Estimated by a model fitted to DFT

| Compound | Symmetry | Case | Method | Result |
|---|---|---|---|---|
| HfO2 | Pca21 | nearest-neighbor pair of a missing hafnium atom and substitutional barium on the hafnium sublattice | ML-estimated HSE06 | defect-pair binding energy for Ba_Hf(-2) + v_Hf(-4) → Ba_Hf–v_Hf(-6) -0.35 eV |
| monoclinic Ga2O3 | - | Y_Ga-Be_i pair | ML-HSE06 | pair binding energy for a Fermi level at the conduction band's bottom 0.21 eV |
| c-In2O3 | - | nearest-neighbor pair of an indium vacancy and substitutional phosphorus on the indium sublattice | surrogate HSE06 | binding energy, neutral complex from neutral partners 3.11 eV |
| HfZrO4 | Pc | substitutional P on the Hf site in the first coordination shell of Si on the Hf sublattice, an ordered alloy | estimated HSE06 | reaction energy gain for P_Hf(-1) + Si_Hf(-2) → P_Hf–Si_Hf(-3) 0.65 eV |
| 4H-SiC | P63mc | Be at an interstitial site immediately neighbouring O substituting for C | surrogate HSE06 | pair binding energy (O_C(+2) + Be_i(0) → O_C–Be_i(+2)) 1.1 eV |
| diamond cubic Si | Fd-3m | extra Cu atom between lattice sites directly beside Bi at a site normally held by Si | ML-HSE06 | complex binding energy, Bi_Si(0) + Cu_i(0) → Bi_Si–Cu_i(0) 0.31 eV |